* RhGa on GaN(0001): ML-r²SCAN with HSE06 band edges (remark: this method failed a lab check) Φ_Bn 0.91 eV
* Cr3Ga/CdZnTe2(001) Schottky junction: ML-r²SCAN with HSE06 band edges (remark: this method failed a lab check) Φ_Bn 0.77 eV
* Au5Sn/ZnO(000-1) Schottky junction: ML-r²SCAN with HSE06 band edges (remark: this method failed a lab check) Φ_Bn 0.29 eV
* CuTa/6H-SiC(0001) Schottky junction: ML-r²SCAN with HSE06 band edges (remark: this method failed a lab check) Φ_Bn 0.89 eV
* Ag3In/Ge(001) Schottky junction: ML-r²SCAN with HSE06 band edges (remark: this method failed a lab check) Φ_Bn 0.66 eV
* ScNiSi/3C-SiC(001) Schottky junction: ML-r²SCAN with HSE06 band edges (remark: this method failed a lab check) Φ_Bn 0.38 eV
* CoSn2/GaSb(001) Schottky junction: ML-r²SCAN with HSE06 band edges (remark: this method failed a lab check) Φ_Bn 0.42 eV
* Hf2Ga3/4H-SiC(000-1) Schottky junction: ML-r²SCAN with HSE06 band edges (remark: this method failed a lab check) Φ_Bn 1.34 eV